These calculated values have been blurred a little, so none is exact.

Within approximate r2SCAN, the migration barrier (in all three dimensions) for Nb migration by the vacancy mechanism in TiSi2 (Fddd, C54, on Ti's site, paired with a vacancy of Ti) comes to about 4.74 eV.
The entry for the F–Sn complex (F(i)–Sn(Ga)) in InGaZnO4 (IGZO) (#10, alloy with ordered site occupancy) (remark: F_i can rearrange into a lower defect) records the approximate PBE0 binding energy (positive if they attract) (Sn_Ga(+1) + F_i(0) → Sn_Ga–F_i(+1)) as 0.2 eV.
The binding energy (positive if they attract) (between neutral defects) obtained with approximate HSE06 for the O–Si complex (O(i)–Si(N)) in β-silicon nitride (#176) (remark: Si_N–O_i can rearrange into a lower defect) is about 3.96 eV.
We consider Sb in place of Ge or Si at the interface of Si0.5Ge0.5 on Si(001) (1.69×10¹⁴ per cm²) (remark: the alloy is an ordered stand-in), for which the approximate HSE06 segregation energy (from the interior of Si0.5Ge0.5) is about 0.0 eV.
Approximate HSE06+SOC puts the hole barrier from the first layer into the second for the interface of HgxCd1−xS (x = 0.125) with HgxCd1−xS (x = 0.6875), coherently strained to (001)-oriented InP at -0.32 eV.
For the N–F complex (N(O)–F(O)) in monoclinic hafnium oxide (#14), the approximate r2SCAN binding energy (positive if they attract) (F_O(+1) + N_O(+2) → F_O–N_O(+3)) is about -0.22 eV.
Checked the approximate HSE06 energy relative to the main interface site (in place of Si, in the third atomic layer of Si) for Bi incorporated on Ge or Si sites at the boundary between the Ge layer and the underlying Si(001) (areal density 1.69 × 10¹⁴ cm⁻²) and got about 0.0 eV.
Property: binding energy (positive if they attract) (Al_Si(-1) + N_O(+5) → Al_Si–N_O(+4)); system: the N–Al complex (N(O)–Al(Si)) in zircon (ZrSiO4) (remark: Al_Si–N_O(+4) has rearranged away from the named sites; N_O(+5) can rearrange into a lower defect; N_O(+5) may not be converged; the host may rearrange around N_O(+5)); approximate r2SCAN value: about 4.86 eV.
The value we adopt for the approximate HSE06 (VASP, unrelaxed, k points: 2) shift of the electron barrier of the B_Ge defect at film site 5 of Ge/a-Ti0.50Ge0.50 interface sample 3 (coordination environment: 5 Ti, 3 Ge) is 0.01 eV.
The short answer is that the approximate HSE06 binding energy (positive if they attract) (between neutral defects) for the Sc–C complex (Sc(Zr)–C(O)) in m-zirconia is 2.85 eV.
Evaluating the valence offset (film less substrate) for P42/nmc ZrO2(100) on P21/c Sr2B2O5(101) with approximate r²SCAN+rVV10 with HSE06 band edges gives 0.47 eV.
Modelling monolayer GaTe on Sb(01-12) with approximate r²SCAN+rVV10, one finds that the unrelaxed work of separation is 0.05 J/m².
Property: metastable transition level below conduction band (0/-1); system: the vacancy–Si complex (V(Zn)–Si(Ga)) in InGaZnO4 (IGZO) (#10, alloy with ordered site occupancy); approximate HSE06 value: about 1.82 eV.
In approximate r²SCAN+rVV10 with HSE06 band edges, the electron barrier from the lower sheet into the upper associated with a HfSeS/HfS2 van der Waals heterostructure is -0.06 eV.
